Surrogate-model predictions

At the ML-HSE06 level, the first-neighbour pair formed by Be substituting for Sn and Ta occupying one Sn site in rutile SnO2 (space group P42/mnm) (remark: shallow levels aren't counted) shows a location of ε(0/-1) above the valence band edge of 1.02 eV.

At the estimated HSE06 level, the Hf_O-Ti_Hf complex in baddeleyite-type HfO2 (remark: shallow levels aren't counted) shows a thermodynamic charge transition level (-1/-2) from the valence band of 5.03 eV.

According to ML-HSE06, an extra K atom between lattice sites in the first coordination shell of P occupying one Ge site in alpha-Ge (remark: shallow levels aren't counted) has a +2/0 level, VBM-referenced of 0.54 eV.

At the estimated HSE06 level, the first-neighbour pair formed by Sb on the Si sublattice and the N_i defect in 4H-SiC (remark: shallow levels aren't counted) shows a position of the +2/+1 level above the VBM of 0.47 eV.

At the estimated HSE06 level, the nearest-neighbour pair of a single Ca atom replacing Ti and the As_Ti substitutional defect in anatase TiO2 (remark: shallow levels aren't counted) shows an energy of the -1/-3 transition above the valence band top of 3.52 eV.

According to estimated HSE06, the nearest-neighbour configuration of the Hf_Si substitutional defect and the Cr_i defect in quartz (SiO2) (space group P3221) (remark: shallow levels aren't counted) has a position of the +2/+1 level above the VBM of 2.39 eV.

According to ML-estimated HSE06, B substituting for C adjacent to the V_C defect in cubic diamond (C) (remark: shallow levels aren't counted) has a +1/0 level relative to the VBM of 0.94 eV.

According to surrogate HSE06, Be on the Ce site paired with interstitial Cr in cubic CeO2 (remark: shallow levels aren't counted) has a transition level above valence band (0/-1) of 2.88 eV.

According to estimated HSE06, the Sb_B-V_B pair in h-BN (space group P63/mmc) (remark: shallow levels aren't counted) has a transition level for +1/0 relative to the VBM of 2.39 eV.

According to ML-HSE06, a nearest-neighbor pair of a Si_Mo substitution and a beryllium atom occupying a molybdenum site in 2H-MoS2 (space group P63/mmc) (remark: shallow levels aren't counted) has a -1/-2 thermodynamic level (from VBM) of 0.53 eV.